formula  method  valence offset (film less substrate) [eV]
orthorhombic AlInN2(010) [wurtzite (10-10)]/hexagonal MoSe2(0001) heterojunction, coincidence cell 2  ML-r2SCAN+rVV10 with HSE06 band edges  -0.5